Rough figures, taken from calculations and perturbed at random.

Approximate HSE06 + spin-orbit coupling hole barrier from the first layer into the second for ZnS0.875Te0.125/Zn0.75Cd0.25S on ZnSe(001): 0.52 eV.
With exchange and correlation described by approximate r²SCAN, the segregation energy at the deepest site for Pb-doped Ru at 400 K is -1.4 eV.
For a system consisting of the C-decorated Ru (10-11) grain boundary (interstitial sites 1 and 3 occupied), the approximate r²SCAN segregation energy per defect is -0.27 eV.
The segregation energy (from the interior of Si) that approximate HSE assigns to substitutional Al on Ge or Si sites at the Ge/Si(110) interface (1.59·10¹⁴ at./cm²) is about -0.60 eV.
